Rough figures, taken from calculations and perturbed at random.

The table lists the approximate hybrid DFT (HSE06) three-dimensional migration energy for migration of the chromium interstitial in fluorite-type CaF2 (Fm-3m, no. 225, +1 charge state, unpaired electrons: 5) (remark: r2SCAN's barrier changed by -0.31 eV from the smaller supercell to the larger, so it may not be converged in the cell's size) as about 1.68 eV.
Checked the approximate r2SCAN+rVV10 with HSE06 band edges hole barrier from the film into the substrate for Pna21 MgGeN2(100) on Pbam Pb3O4(100) and got about 0.7 eV.
The approximate r2SCAN+rVV10 with HSE06 band edges number for the hole barrier from the bottom layer into the top layer of GaSe on antimonene (remark: this method failed a lab check: barrier for holes) is 1.75 eV.
In the case of S migration by the interstitial mechanism in HfO2 (P21/c, monoclinic, charge +2), the upper bound on the 3D migration barrier from approximate DFT (r2SCAN) is about 3.50 eV.
Question: For the aluminum–fluorine complex (AlSc–FO) in cubic Sc2O3 (Ia-3, no. 206), what is the ΔE relative to the closest pair (lowest found, q = +1, d = 4.0 Å) in approximate DFT (r2SCAN)? Answer: about 0.18 eV.
The approximate r2SCAN with HSE06 band edges value of the hole Schottky barrier for InGaP2 (001) with a V3Rh overlayer (remark: this method failed its lab check) is 0.97 eV.
With exchange and correlation described by approximate hybrid DFT (HSE06), the binding energy of the complex for Sr_Zr (q = 0) + H_i (q = +1) + h⁺ → (Sr_Zr–H_i) (q = +2) (positive means attraction) for the strontium–hydrogen complex (Sr_Zr–H_i) in monoclinic ZrO2 (remark: the host may rearrange around Sr_Zr–H_i(+2); a lower state of Sr_Zr–H_i(+2) may be missing; the host may rearrange around Sr_Zr(0)) is 1.0 eV.
Next is Se for Si in plane 5 (site 8, with 4 Si as neighbours) at a contact of amorphous Ti0.50Si0.50 on Si, wide sample 1, where approximate r2SCAN (Ansatz, on VASP's structure, k points: 3) puts the segregation energy E_seg from the bulk at about -0.2 eV.
Method: approximate hybrid DFT (HSE06); property: metastable (-1/-2) CTL below the CBM; structure: the germanium–yttrium complex (GeLa–YLa) in hexagonal La2O3 (P-3m1, no. 164) (remark: Ge_La–Y_La(-1) has rearranged away from the named sites; the host may rearrange around Ge_La–Y_La(-1)); value: about 0.7 eV.
If you need the binding energy of the complex for Hf_Si (q = 0) + O_N (q = -1) → (Hf_Si–O_N) (q = -1) (positive means attraction) for the hafnium–oxygen complex (HfSi–ON) in β-Si3N4 (P6_3/m, no. 176) (remark: the host may rearrange around Hf_Si–O_N(-1); the host may rearrange around O_N(-1)), approximate PBE0 gives about 1.65 eV.
